ML estimates for real and hypothetical materials (not first-principles results)

According to ML-DFT (r2SCAN), La₁₂Zr₆In₁₇Ge₄Ir₃ in C2/m, no. 12 has a CIE 1976 lightness of 77.4.
At the ML-DFT (r2SCAN) level, Y2NiPt in Amm2 shows a CIE 1976 lightness of 78.8.
According to ML-DFT (r2SCAN), ZrRuRhNi in Pmmm, no. 47 has a CIE 1976 lightness of 79.5.
According to ML-DFT (r2SCAN), Hf2IrZn3 in R-3m has a CIE 1976 lightness of 77.5.
According to ML-DFT (r2SCAN), AcLa3Tl4Pd4 in Pmmm has a CIE 1976 lightness of 76.9.
At the ML-DFT (r2SCAN) level, Ca₄RhCo in C2/c, no. 15 shows a CIE 1976 lightness of 77.8.
At the ML-DFT (r2SCAN) level, Ba₂Cu₃AlSn₄ in P4̄m2, no. 115 shows a CIE 1976 lightness of 74.6.
According to ML-DFT (r2SCAN), RhCu6Al5 in Fddd has a CIE 1976 lightness of 81.2.